Estimates, from a fitted model

Columns: ML-estimated E_g [eV]; ML-estimated formation enthalpy [eV/at.]
Li3.75Na1.25NdS4 = 3.3, -1.70
Sb2S0.6Se2.4 = 1.2, -0.26
Be4Zn5S9 = 4.4, -1.10
BiFe0.995Cu0.005O3 = 2.2, -1.48
P4_2/mcm K2Rb2NbS4 = 3.0, -1.40
P2_1/c CsNa2SbS3 = 2.7, -1.08
Cd3S2Cl2 = 2.9, -0.99
Zr0.0291Mg0.9409Ga1.98O4 = 5.4, -2.56
La2AsCoO6 = 1.7, -2.70
Cd0.9Mg0.1Se = 2.0, -0.79
RbSnNO5 = 3.8, -1.21
Ga0.95Bi0.05GeTe = 1.0, -0.35
LiGa(GeB3)2 = 1.9, -0.14
Cd4Re6I3N4 = 1.0, -0.09
Cmcm CsHg0.99As0.01SbSe3 = 1.7, -0.59
Cs0.3Rb0.7ErZnTe3 = 1.7, -1.21
ZnBiTb3O7 = 3.2, -2.91
Cs2As2S6 = 2.5, -0.66
Cs3Sm3Ho2Cd3S12 = 2.9, -1.82
LaPSe2O = 2.1, -1.84
TaAg0.97Cu0.03Se2O7 = 3.4, -1.49
Se0.15Na0.85Cd4P3 = 1.1, -0.30
KSrF3 = 10.3, -3.69
Co0.4Mn0.6Cr2O4 = 2.7, -2.24